# A fitted model's guesses for known or invented materials (not simulated directly)

cubic BAs(110) contacted by trigonal TiTe2(0001) by ML-r2SCAN+rVV10 with HSE06 band edges (remark: this method failed a lab check) -> n-type Schottky barrier 1.30 eV
amorphous Sb38As38Ta24 by ML-r2SCAN with HSE06's shift (remark: a learned potential made the glass; this method failed a lab check) -> estimated Eg (Tauc) 1.20 eV
a-Al2O3-Y2O3-La2O3-SiO2 (14.2 mol% Y2O3, 11.3 mol% La2O3 and 11.3 mol% SiO2, balance Al2O3) by ML-r2SCAN (remark: a learned potential made the glass) -> formation energy E_f -3.30 eV per atom
Y2Zr9Ta7Co9N3 (I4mm, tetragonal) by ML-r2SCAN -> ΔHf -0.56 eV per atom
R-3c Cr2O3(0001) on I41/a HfGeO4(112), fit 4 by ML-r2SCAN+rVV10 with HSE06 band edges -> valence band lineup (film measured from the substrate) 1.28 eV
Li2Zr11Sc2Si11O46 (P-1) by ML-r2SCAN+U (remark: without LO-TO splitting) -> maximum zone-center phonon frequency (no LO-TO splitting) 1082 cm⁻¹
Na2Re3Tc3W2S20 (P-1, triclinic) by ML-r2SCAN+rVV10 -> mh* 1.97 m_e
MoIr–SiGe(001) interface by ML-r2SCAN with HSE06 band edges (remark: this method failed a lab check) -> n-type Schottky barrier 0.74 eV
OsTc3N2 (P63/mmc, hexagonal) by ML-PBEsol + SOC -> intrinsic resistivity at 300 K 18.1 μΩ·cm
Mg6PtZr5I36 (P321, trigonal) by ML-HSEsol -> ΔHf -1.03 eV per atom
hexagonal WS2(0001) contacted by cubic HoTe(100) by ML-r2SCAN+rVV10 with HSE06 band edges (remark: this method failed a lab check; 4f levels left out) -> n-type Schottky barrier 0.39 eV
CoNi2Ge3 (Pnma, orthorhombic), (120) slab by ML-r2SCAN -> workfunction 4.69 eV
Ba2ZrIrO6 (P-6m2, hexagonal) by ML-HSE06 -> estimated energy band gap 0.72 eV
Ra2GdSbO6 (Fm-3m, cubic), oxygen vacancy defect (Vac_O) by ML-r2SCAN+rVV10 with HSE06 band edges (remark: further charges may be stable) -> transition level ε(0/-) measured from the VBM 4.71 eV
MoIr–GaSb(001) interface by ML-r2SCAN with HSE06 band edges (remark: this method failed a lab check) -> n-type Schottky barrier 0.43 eV
Ta5N6 (P63/mcm, hexagonal), (11-22) slab by ML-r2SCAN -> workfunction 3.82 eV
ordered LaBr0.25Cl0.75 (I4/mmm, tetragonal) by ML-HSE06 -> estimated energy band gap 0.00 eV
LuSc4Fe3O12 (R-3m, rhombohedral) by ML-r2SCAN+U -> average linear thermal expansivity at T = 300 K 7.4 ppm/K
Cs2AuSb2 (Cmcm) by ML-r2SCAN and r2SCAN+rVV10 -> ε(0) 11.2
Al0.6Zr0.4O1.03N0.44/InGaAs2 insulator-semiconductor interface by ML-r2SCAN with hybrid band edges (remark: a learned potential made the glass; this method failed a lab check) -> conduction band offset (insulator minus the semiconductor) 2.23 eV
BaZr gate electrode on SiO2 by ML-r2SCAN (remark: a learned potential made the glass; this method failed a lab check) -> effective work function 2.80 eV
Na15SnGe8P (Cmcm) by ML-G0W0 with spin-orbit coupling -> estimated energy band gap 0.65 eV
amorphous SiO2/HfO2 gate stack with 50% Gd–50% Nb oxide dipole layer by ML-r2SCAN (remark: a learned potential made the glass; this method failed a lab check; the HfO2 is largely crystalline) -> threshold voltage shift ΔVth -0.208 V
Hg32Be6GeTcTe40 (P-4, tetragonal) by ML-r2SCAN+rVV10 -> estimated energy band gap 0.00 eV
zinc-blende AlSb(110) on a cubic BP(100) substrate by ML-r2SCAN+rVV10 with HSE06 band edges -> valence band lineup (film measured from the substrate) 0.18 eV
Cr(110) on a PtSi(011) substrate by ML-r2SCAN+rVV10 (remark: this method failed a lab check) -> interfacial cleavage energy 3.48 J/m2
lithium metazirconate (C2/c, monoclinic), (13-3) slab by ML-r2SCAN -> surface energy σ 0.97 J/m2
BeAl2GaAu7 (P21/m, monoclinic) by ML-r2SCAN -> intrinsic resistivity at 300 K 18.0 μΩ·cm
Ga–InAlP2(001) interface by ML-r2SCAN -> interfacial energy 0.32 J/m2
Sm2OSe2 (Pnma, orthorhombic), (100) slab, from the bulk band edges by ML-r2SCAN (remark: 4f levels left out) -> ionization potential 5.14 eV
CaLa4Y2Pt12 (R3m, rhombohedral), (11-20) slab by ML-PBEsol -> workfunction 3.74 eV
In4Cl7 (Pbam, orthorhombic) by ML-r2SCAN+rVV10 -> mh* 2.74 m_e